Machine-learning estimates, not calculations

{"formula": "calcium fluoride (CaF₂)", "sg": "Fm3̄m, No. 225", "case": "Ni-S pair (Niᵢ–S_F)", "xc": "ML-predicted HSE06", "remark": "shallow levels aren't counted", "transition level above valence band (+1/0) [eV]": 4.52}
{"formula": "β-gallium oxide", "sg": "C2/m, No. 12", "case": "Cr-Fe pair (Crᵢ–Fe_Ga)", "xc": "surrogate HSE06", "remark": "shallow levels aren't counted", "transition level above valence band (+3/+2) [eV]": 1.36}
{"formula": "alpha-quartz silica", "sg": "P3₂21, No. 154", "case": "complex of vanadium at an interstitial site and Ge incorporated on the Si sublattice", "xc": "surrogate HSE06", "remark": "shallow levels aren't counted", "transition level above valence band (+2/+1) [eV]": 2.84}
{"formula": "baddeleyite (zirconia)", "case": "O-Hf pair (O_Zr–Hf_Zr)", "xc": "surrogate HSE06", "binding energy (positive if they attract) (Hf_Zr(0) + O_Zr(-5) → Hf_Zr–O_Zr(-5)) [eV]": 0.17}
{"formula": "monoclinic HfO2", "sg": "P21/c", "case": "K on Hf's site next to Sr on Hf's site", "xc": "surrogate HSE06", "binding energy (positive if they attract) (K_Hf(-3) + Sr_Hf(-2) → K_Hf–Sr_Hf(-5)) [eV]": -0.85}
{"formula": "zinc oxide (ZnO)", "case": "Cu-vacancy pair (Cuᵢ–V_O)", "xc": "surrogate HSE06", "binding energy (positive if they attract) (v_O(+2) + Cu_i(+1) → v_O–Cu_i(+3)) [eV]": -0.65}
{"formula": "indium phosphide (InP)", "case": "Cl-Fe pair (Clᵢ–Fe_In)", "xc": "estimated HSE06", "binding energy (positive if they attract) (Fe_In(-1) + Cl_i(0) → Fe_In–Cl_i(-1)) [eV]": 0.65}
{"formula": "gallium nitride (GaN)", "case": "Te-B pair (Te_N–B_Ga)", "xc": "surrogate HSE06", "remark": "shallow levels aren't counted", "transition level above valence band (+3/+2) [eV]": 0.09}
{"formula": "θ-Al2O3", "sg": "C2/m", "case": "Ga on Al's site next to interstitial Mn", "xc": "ML-predicted HSE06", "binding energy (positive if they attract) (Ga_Al(0) + Mn_i(+2) → Ga_Al–Mn_i(+2)) [eV]": 0}
{"formula": "cubic scandium oxide", "case": "O-La pair (Oᵢ–La_Sc)", "xc": "ML-predicted HSE06", "remark": "shallow levels aren't counted", "transition level above valence band (0/-2) [eV]": 2.28}
{"formula": "hexagonal boron nitride", "case": "K-Hf pair (Kᵢ–Hf_B)", "xc": "ML-HSE06", "binding energy (positive if they attract) (Hf_B(0) + K_i(+1) → Hf_B–K_i(+1)) [eV]": 0.99}
{"formula": "cadmium telluride (CdTe)", "case": "Au interstitial migration, q=-1", "xc": "surrogate r2SCAN", "migration barrier [eV]": 0.76}
{"formula": "diamond cubic Si", "sg": "Fd-3m", "case": "Bi on Si's site next to interstitial Fe", "xc": "ML-HSE06", "binding energy (positive if they attract) (Bi_Si(+1) + Fe_i(+1) → Bi_Si–Fe_i(+2)) [eV]": -0.37}
{"formula": "wurtzite beryllium oxide", "sg": "P6₃mc, No. 186", "case": "Na-B pair (Naᵢ–B_Be)", "xc": "ML-predicted HSE06", "binding energy (positive if they attract) (Fermi level at the conduction band's bottom) [eV]": 1.92}
{"formula": "gallium arsenide (GaAs)", "case": "F-Na pair (Fᵢ–Na_Ga)", "xc": "ML-HSE06", "remark": "shallow levels aren't counted", "transition level above valence band (+1/0) [eV]": 0.05}
{"formula": "zinc-blende Si₀.₅Ge₀.₅", "sg": "F4̄3m, No. 216", "case": "N-vacancy pair (Nᵢ–V_Si), atomically ordered alloy", "xc": "surrogate HSE06", "binding energy (positive if they attract) (between neutral defects) [eV]": 1.87}